Predictions of a model fitted to DFT for real and hypothetical materials

formula  space group  case  method  remark  result
CdSiAsP  Cc, #9  $\mathrm{B_{Si}}$ center  ML-DD-RSH-CAM  further charges may be stable  transition level above valence band (0/-1) 0.04 eV
Pd$_5$Cu$_2$Bi  I4/mmm, #139  -  ML-DFT-r2SCAN  -  phonon-limited resistivity at 300 K 13.5 μΩ cm
Y$_3$RuSn$_3$  C2/m, #12  -  ML-DFT-r2SCAN  -  plasma frequency 2.14 eV
Rb$_2$S(111)/ZrTe(11-20), coincidence cell 4  -  -  ML-r2SCAN+rVV10  this method failed a lab check  work of separation 0.54 J/m²